## Ge2As2Te5(0001) on top of Er(0001)
ML-r2SCAN+rVV10 results
remark: this method failed a lab check
work of separation: 2.22 J/m²

## Al0.875Ga0.125As0.9375P0.0625/AlGaAs (Al fraction 0.0625) heterojunction on a (110) GaAs substrate
ML-HSE06 + SOC results
remark: this method failed a lab check
electron barrier from the first layer into the second: -0.10 eV

## hexagonal C3Sc4 (P6_3/m), interchange of one Sc atom and one C atom, charge: 0
ML-r2SCAN results
energy to exchange two nearby atoms: 7.94 eV

## SrTiO3(110) on top of CoCr2O4(110)
ML-r2SCAN+rVV10 results
remark: this method failed a lab check
work of separation: 2.97 J/m²

## cubic MoSI (F-43m)
ML-r2SCAN results
remark: without LO-TO splitting
top optical phonon: 436 cm⁻¹

## CaAg on Si(111), with segregated C
ML-r2SCAN with HSE06 band edges results
remark: this method failed a lab check
electron barrier: 0.52 eV

## crystalline Re on amorphous HfO2 with 4.5 O/nm² between them
ML-r2SCAN results
remark: a learned potential made the glass; this method failed a lab check
effective work function: 4.57 eV

## triclinic KCrP2O2Se5 (P1)
ML-r2SCAN+rVV10 results
energy of formation: -1.01 eV per atom